Machine-learning estimates, not calculations

Task: estimate the ML-estimated r2SCAN+rVV10 result for Fm-3m Rb2Se(110) on Pnma Sb2Se3(100).
Answer: work of separation 0.44 J/m^2

Q: What does ML-estimated r2SCAN+rVV10 give for tetragonal TaAs(001) covered by trigonal Ni2In3(01-11)?
A: The work of separation is 2.97 J/m^2.